| Formula | Symmetry | Case | Method | Remark | Result |
|---|---|---|---|---|---|
| GaSiTh | #82 | - | ML-r2SCAN | - | estimated band gap 0.00 eV |
| Ru(0001)/LaOBr(001) | - | - | ML-r²SCAN+rVV10 | this method failed a lab check | ideal work of separation (W_sep) 0.58 J/m2 |
| Lu4O4Se3 | #38 | - | ML-r2SCAN | - | static dielectric constant ε_0 24.3 |
| crystalline W3TaC4 on amorphous SiO2 | - | - | ML-r2SCAN | a learned potential made the glass; this method failed a lab check | Φ_m,eff 4.18 eV |
| Rb2HfO3 | Pnma | - | ML-r2SCAN | - | E_form -2.67 eV/atom |
| interface of Si0.40625Ge0.5625Sn0.03125 with GaAs, (001) orientation, at the in-plane lattice constant of GaAs | - | - | ML-HSE06 with spin–orbit coupling | this method failed a lab check | valence band step from GaAs to Si0.40625Ge0.5625Sn0.03125 0.30 eV |
| O12TeY6 | #148 | chlorine incorporated on the oxygen sublattice | ML-HSE06 | further charges may be stable | (1+/0) defect level above the top of the valence band 3.49 eV |
| B2O6ScY | #148 | - | ML-G0W0 with spin-orbit coupling | - | estimated band gap 7.83 eV |